## Rb2NaYF6 in Fm-3m
ML-r²SCAN results
m_h*: 7 mₑ

## Cu3KS2 in C2/m, No. 12
ML-r²SCAN results
m_h*: 0.8 mₑ

## C16H18Br2N2NiO2S4 in P-1
ML-r²SCAN+rVV10 results
m_h*: 13 mₑ

## C17H19NO2S in Cc
ML-r²SCAN+rVV10 results
m_h*: 13 mₑ

## Hf11PdN16 in P2, No. 3
ML-r²SCAN, averaged at 300 K, over all directions results
mean hole effective mass m_h*: 1.8 mₑ

## PdKCsTe2 in Imm2, No. 44
ML-r²SCAN+rVV10 results
m_h*: 0.9 mₑ

## SrSmIO6 in P-31c
ML-r²SCAN results
m_h*: 7 mₑ

## rubidium scandium double tungstate in P2/c, No. 13
ML-r²SCAN+rVV10 results
m_h*: 4 mₑ

## Mn2SrP2 in P-3m1, No. 164
ML-r²SCAN+rVV10 results
m_h*: 0.7 mₑ

## In2YNaIBr7 in Pbcm, No. 57
ML-r²SCAN+rVV10 results
m_h*: 2.4 mₑ

## MgLi2Cs3PSeS in P4/nmm, No. 129
ML-r²SCAN+rVV10 results
m_h*: 1.2 mₑ

## C32H32N2O3 in C2, No. 5
ML-r²SCAN+rVV10 results
m_h*: 14 mₑ